Rough figures, taken from calculations and perturbed at random.

When the carbon self-interstitial paired with substitutional aluminum in diamond (C) is treated with approximate HSE06, the metastable (+1/0) charge transition level below the CBM is 4.08 eV.
Estimated segregation energy per defect for a Σ9(114) grain boundary in Mo with substitutional O at the loose site (approximate LDA (Quantum ESPRESSO, on a learned potential's structure)): about -2.28 eV.
Entry for hydrogen at an interstitial site paired with an arsenic substitutional on silicon in quartz (SiO2) (No. 154) (remark: As_Si–H_i(+2) is lower with its parts further apart): approximate HSE06 binding energy E_b (positive if bound) for Fermi level at the valence band maximum = about -1.2 eV.
The table lists the approximate HSE06 with spin–orbit coupling valence band discontinuity ΔE_v (positive if higher in the first layer) for GaN/Al0.375Ga0.625N on In0.125Al0.875N(0001) (remark: this method failed a lab check: barrier for holes) as 0.3 eV.
The predicted segregation energy relative to bulk silicon for Bi replacing Ge or Si at the interface between Si0.5Ge0.5 and the Si(111) substrate (1.95×10¹⁴ per cm²) (remark: the alloy is an ordered stand-in), using approximate r²SCAN, is about 0.05 eV.
The approximate HSE06 with spin–orbit coupling valence band discontinuity ΔE_v (positive if higher in the first layer) for the In0.375Ga0.625P–aluminum arsenide heterointerface (substrate: GaAs(001)) is 0.21 eV.
If approximate dielectric-dependent hybrid with spin–orbit coupling is used for the β-Al1.5In0.5O3–β-Al1.25In0.5Ga0.25O3 heterointerface (substrate: β-Al1.25In0.5Ga0.25O3(−201)), the resulting conduction band discontinuity ΔE_c (positive if higher in the second layer) is -0.2 eV.
The approximate r²SCAN functional places the upper bound to the energy barrier for migration in three dimensions for Ag_i migration in rutile GeO2 (doubly positive, unpaired electrons: 1) at 1.6 eV.
The approximate HSE06 with spin–orbit coupling functional places the valence band discontinuity ΔE_v (positive if higher in the first layer) for the Zn0.1875Mg0.8125Se–MgS0.3125Se0.6875 heterointerface (substrate: InP(110)) at 0.43 eV.
Method: approximate r2SCAN (Ansatz, on a learned potential's structure, mesh ang: 32); property: segregation energy per defect; structure: the Σ11(113) boundary of molybdenum with C solute in interstice 1; value: -3.00 eV.
